Machine-learning estimates, not calculations

Compound & Space group & Case & Method & Remark & Result \\
\hline
monoclinic hafnium oxide & - & Ba–vacancy defect pair (Ba_Hf–V_Hf) & ML-estimated HSE06 & - & binding energy (> 0 is attractive) for Ba_Hf⁰ + V_Hf⁰ → (Ba_Hf-V_Hf)⁰ 2.66 eV \\
monoclinic zirconia & P2₁/c, #14 & Cᵢ diffusion, +2 charge state & surrogate HSE06 & - & migration barrier 1.29 eV \\
h-boron nitride & P6₃/mmc, #194 & As–Hf defect pair (As_B–Hf_B) & surrogate HSE06 & - & binding energy (> 0 is attractive) for As_B⁰ + Hf_B⁰ → (As_B-Hf_B)⁰ 1.04 eV \\
gallium antimonide & - & diffusion of Ga-site Sr via Ga vacancies, +2 charge state & ML-r2SCAN & - & migration barrier 1.94 eV \\
diamond-cubic Ge & Fd-3m & Bi on Ge's site next to interstitial O & ML-HSE06 & - & binding energy (> 0 is attractive) for neutral defects 0.01 eV \\
diamond-cubic carbon & Fd3̄m, #227 & Agᵢ diffusion, +1 charge state & surrogate r2SCAN & - & migration barrier 2.38 eV \\
HZO & Pc, #7 & S–H defect pair (S_O–Hᵢ), atomically ordered alloy & ML-estimated HSE06 & shallow levels aren't counted & (-1/-3) charge transition level above the VBM 5.49 eV \\
hafnium silicate & I4₁/amd, #141 & P–Zr defect pair (P_Si–Zr_Hf) & ML-estimated HSE06 & - & binding energy (> 0 is attractive) for P_Si⁺¹ + Zr_Hf⁰ → (P_Si-Zr_Hf)⁺¹ 0.04 eV \\
rock salt titanium carbide & Fm3̄m, #225 & diffusion of Ti-site Nb via Ti vacancies & surrogate r2SCAN & - & migration barrier 5.4 eV \\
corundum (alumina) & - & Sn–Zr defect pair (Sn_Al–Zr_Al) & ML-predicted HSE06 & - & binding energy (> 0 is attractive) for neutral defects 2.07 eV \\
4H-SiC & P63mc & Ru on C's site next to vanadium (V, which isn't a vacancy) on Si's site & ML-HSE06 & - & binding energy (> 0 is attractive) for neutral defects 1.97 eV \\
gallium phosphide & - & Te–Li defect pair (Te_P–Liᵢ) & ML-estimated HSE06 & - & binding energy (> 0 is attractive) for neutral defects -0.2 eV \\
indium phosphide & - & Sn–C defect pair (Sn_In–Cᵢ) & ML-estimated HSE06 & shallow levels aren't counted & (+1/0) charge transition level above the VBM 0.87 eV \\
wurtzite AlN & P63mc & Ag on Al's site next to Lu on Al's site & ML-HSE06 & - & binding energy (> 0 is attractive) for Ag_Al⁻¹ + Lu_Al⁰ → (Ag_Al-Lu_Al)⁻¹ 0.16 eV \\
wurtzite ZnO & P63mc & Ca on Zn's site next to Na on Zn's site & ML-HSE06 & - & binding energy (> 0 is attractive) for Ca_Zn⁰ + Na_Zn⁻¹ → (Ca_Zn-Na_Zn)⁻¹ -0.07 eV \\
α-quartz silica & P3₂21, #154 & Ag–Li defect pair (Ag_Si–Li_Si) & ML-HSE06 & - & binding energy (> 0 is attractive) for Ag_Si⁻¹ + Li_Si⁻¹ → (Ag_Si-Li_Si)⁻² 2.17 eV \\